compound  space group  system  method  remark  result
Sc11S15  C2/m  -  ML-DFT (r2SCAN)  -  shear modulus 47 GPa
amorphous Si–La–Y–O–N (26.3 at.% Si, 7.9 at.% La, 3.4 at.% Y, 48 at.% O and 14.4 at.% N)  -  -  ML-DFT (r2SCAN)  a learned potential made the glass  formation energy -2.7 eV/atom
junction between ZnO and In0.25Al0.5Ga0.25N, strained to GaN (0001)  -  -  ML-HSE06 + spin-orbit coupling  this method failed a lab check  electron barrier from the first layer into the second 0.2 eV
Y6SbSc(BO3)6  R-3  -  ML-r2SCAN+rVV10  -  predicted band gap 2.7 eV
amorphous ZnSbSe (atomic ratio Zn:Sb:Se = 10:51:39)  -  -  ML-r2SCAN+rVV10  a learned potential made the glass  formation energy -0.1 eV/atom
Pu(IO3)4  P42/n  -  ML-hybrid DFT (HSE06)  -  predicted band gap 3.2 eV
Rh3PrGaSn3(11-23) surface  R3  -  ML-DFT (r2SCAN)  -  surface energy 1.1 J/m²
LaRh2Ga  Pmmn  -  ML-DFT (r2SCAN)  -  plasma frequency 3.2 eV
Cs2Cd2SeS2  C2/m  -  ML-hybrid DFT (HSE06)  -  predicted band gap 2.6 eV
YBAs2  Pnma  -  ML-hybrid DFT (HSE06)  -  predicted band gap 0.0 eV
As2Se2O11  Amm2  -  ML-DFT (r2SCAN)  -  shear modulus 35 GPa
Sc4ZnTeO10  P42/mnm  -  ML-DFT (r2SCAN)  -  formation energy -2.9 eV per atom
BaPb2Hf2S7  Cmc21  (110) surface  ML-r2SCAN+rVV10  -  surface energy 0.6 J/m²
NdAlO3  R-3c  Mg on Al's site  an ML model of the study of a defect (r2SCAN, against HSE06's band edges, with one trapped carrier's self-interaction removed)  further charges may be stable  defect's formation energy in mid-gap, under the growth that favours it -0.5 eV
Hf2ON2  I4/mmm  S on N's site, in the growth that favours it most  ML-r2SCAN with HSE06 band edges  further charges may be stable  formation energy with Fermi level in mid gap 2.4 eV
Al2Se3  Cc  Co_Al, at the chemical potential limit most favorable to the defect  ML-r2SCAN with HSE06 band edges  further charges may be stable  formation energy with Fermi level in mid gap 0.1 eV
P-3m1 SnSe2(0001)/P-4m2 AlInP2(100) [zincblende (110)] heterojunction  -  -  ML-r2SCAN+rVV10 with HSE06 band edges  -  valence offset (film less substrate) -0.3 eV
K3NpO2F5  I41/a  -  ML-DFT (r2SCAN)  -  formation energy -3.2 eV per atom
Hf(0001) bonded to orthorhombic perovskite-type LaInO3(010)  -  -  ML-r2SCAN+rVV10 with HSE06 band edges  -  electron barrier 0.9 eV
H42C24BrO6F  C2/c  -  ML-r2SCAN+U  without LO-TO splitting  highest zone-center phonon 3217 cm⁻¹
film of P63/mmc AlTi4N3(0001) on P-3m1 MgO2H2(0001)  -  -  ML-r2SCAN+rVV10  this method failed a lab check  work of separation 0.8 J/m²
amorphous Si–Y–O–N (24.2 at.% Si, 12.5 at.% Y, 55.7 at.% O and 7.6 at.% N)  -  -  ML-r2SCAN+rVV10  a learned potential made the glass  Young's modulus 97 GPa
Fr6I5Br(010) surface  C2/m  -  ML-r2SCAN+rVV10  -  surface energy 0.2 J/m²
In9Ga2Bi(102) surface  P4/mmm  -  ML-BEEF-vdW, on RPBE's structures  -  adsorption energy of H by BEEF-vdW 0.5 eV
La2Ca4C3S  P21/c  -  ML-DFT (r2SCAN)  -  formation energy -0.5 eV per atom
La3Pt5Sn  Imma  -  ML-DFT (r2SCAN)  -  plasma frequency 2.6 eV
CuCo2V2O8  C2/m  -  ML-r2SCAN+U  without LO-TO splitting  highest zone-center phonon 876 cm⁻¹
amorphous Al–Sr–O (35.1 at.% Al, 6.2 at.% Sr and 58.8 at.% O)  -  -  ML-r2SCAN+rVV10  a learned potential made the glass  Young's modulus 121 GPa
amorphous Ge65Ti35 oxide  -  -  ML-r2SCAN+rVV10  a learned potential made the glass  Young's modulus 58 GPa
ordered KIn0.0625Al0.9375S0.5Se1.5(100) surface  P1  -  ML-DFT (r2SCAN)  -  surface energy 0.3 J/m²
Mg2TaB2C17N6  Pmm2  Mg_Ta + Ta_Mg antisite pair, charge: 0  ML-DFT (r2SCAN)  -  energy to exchange two nearby atoms 2.2 eV
amorphous SiO2/HfO2 with a mixed-oxide dipole layer (50% Mg, 50% Mo)  -  -  ML-DFT (r2SCAN)  a learned potential made the glass; this method failed a lab check; the HfO2 is largely crystalline  threshold shift -0.23 V